| Crystal | Symmetry | Case | Functional | Result |
|---|---|---|---|---|
| (113) tetragonal ScInSb2 surface | P-4m2 | from the bulk band edges | ML-r2SCAN+rVV10 | ionization potential 4.88 eV |
| rhombohedral TiCuF6 | R-3 | at 300 K | ML-r2SCAN+U | isotopically pure lattice thermal conductivity 3.7 W/(m K) |